Estimates for ideal, clean interfaces

estimated r2SCAN+rVV10 gives the TiSi2(111) [Fddd]/Mo3Ge(100) [Pm-3n] interface a work of separation of 4.16 J/m². estimated r2SCAN+rVV10 gives the CaGe2O5(100) [P-1]/GaN(11-20) [P6_3mc] interface a work of separation of 1.09 J/m². estimated r2SCAN+rVV10 predicts that the MoC(10-10) [P-6m2]/ZrO2(100) [P4_2/nmc] interface (remark: this method failed a lab check: work of separation) has a work of separation of 1.38 J/m². estimated r2SCAN+rVV10 gives the As(0001) [R-3m]/IrGe4(10-11) [P3_121] interface a work of separation of 0.6 J/m². estimated r2SCAN+rVV10 predicts that the HfSiO4(110) [I4_1/amd]/SrHCl(001) [P4/nmm] interface has a work of separation of 0.28 J/m². estimated r2SCAN+rVV10 gives the Mg(10-10) [P6_3/mmc]/ErMg(110) [Pm-3m] interface a work of separation of 1.74 J/m². estimated r2SCAN+rVV10 predicts that the Nb3B4(001) [Immm]/CaF2(110) [Fm-3m] interface (remark: this method failed a lab check: work of separation) has a work of separation of 0.89 J/m². estimated r2SCAN+rVV10 gives the Cr2AlC(0001) [P6_3/mmc]/ScGe(001) [Cmcm] interface a work of separation of 3.39 J/m². estimated r2SCAN+rVV10 predicts that I-42d CuGaS2(103) on I4/mmm Ba2HfS4(001) has a work of separation of 0.7 J/m². estimated r2SCAN+rVV10 gives the YbIn(111) [Pm-3m]/YMg(110) [Pm-3m] interface a work of separation of 1.92 J/m². estimated r2SCAN+rVV10 predicts that the ScNiSb(110) [F-43m]/PbSe(110) [Fm-3m] interface has a work of separation of 1.95 J/m². estimated r2SCAN+rVV10 gives the TaNi3(010) [Pmmn]/TiRe(111) [Pm-3m] interface a work of separation of 5.81 J/m². estimated r2SCAN+rVV10 predicts that Rh(001) on Bi2O3(−101) (bismite structure) (remark: this method failed a lab check: a work of adhesion's change between two substrates) has a work of separation of 1.48 J/m². estimated r2SCAN+rVV10 gives Pm-3m PrB6(111) on R-3c IrF3(0001) (remark: this method failed a lab check: work of separation) a work of separation of 2.92 J/m². estimated r2SCAN+rVV10 predicts that the ZrSi(010) [Cmcm]/ScNiBi(100) [F-43m] interface (remark: this method failed a lab check: work of separation) has a work of separation of 2.4 J/m². estimated r2SCAN+rVV10 predicts that Fd-3m PrPt2(111) on Pm-3m PaIr3(100) has a work of separation of 4.55 J/m².